Machine-learning estimates, not calculations

1. alpha-Al2O3 [R-3c], Ba on Al's site next to interstitial O: estimated HSE06 (remark: shallow levels aren't counted) (-/3-) CTL below the CBM 3.42 eV